Surrogate-model predictions

ML-estimated r2SCAN+rVV10 run on Ca(001)/N-terminated TaN(0001) (tungsten carbide type) (remark: this method has passed no lab check, and failed one on pairs that react) finished: work of separation = 4.12 J/m²
ML-estimated r2SCAN+rVV10 run on hexagonal BN(0001)/orthorhombic Ca3VN3(010) stack finished: work of separation = 0.38 J/m²
ML-estimated r2SCAN+rVV10 run on Ag(001)/calcium hexaboride-type YB6(111) (remark: this method has passed no lab check, and failed one on pairs that react) finished: work of separation = 1.45 J/m²
ML-estimated r2SCAN+rVV10 run on hexagonal Tb(0001)/tetragonal Ca4As2O(001) stack (remark: this method failed a lab check: work of separation) finished: work of separation = 1.22 J/m²
ML-estimated r2SCAN+rVV10 run on cubic RuAl(100)/inverse perovskite Ti3AlN(110) stack finished: work of separation = 6.89 J/m²
ML-estimated r2SCAN+rVV10 run on Fm-3m Cu(100) on C2/m Y2Si2O7(110) (remark: this method failed a lab check: work of separation) finished: work of separation = 0.95 J/m²
ML-estimated r2SCAN+rVV10 run on hexagonal Co(10-11)/hexagonal V2AlC(0001) stack finished: work of separation = 5.23 J/m²
ML-estimated r2SCAN+rVV10 run on rhombohedral Bi(0001)/pyrite-type PdSb2(111) stack finished: work of separation = 1.2 J/m²
ML-estimated r2SCAN+rVV10 run on hexagonal Sr(10-10)/trigonal CaZn2As2(0001) stack (remark: this method failed a lab check: work of separation) finished: work of separation = 1.41 J/m²
ML-estimated r2SCAN+rVV10 run on orthorhombic MoO3(100)/zircon-type TaBO4(110) stack finished: work of separation = 0.26 J/m²
ML-estimated r2SCAN+rVV10 run on Fm-3m Cu(110) on Fd-3m TiW(111) [bcc (111)] finished: work of separation = 3.86 J/m²
ML-estimated r2SCAN+rVV10 run on P-3m1 Sc2C(10-10) on P3121 GeO2(10-10) (remark: this method failed a lab check: work of separation) finished: work of separation = 3.64 J/m²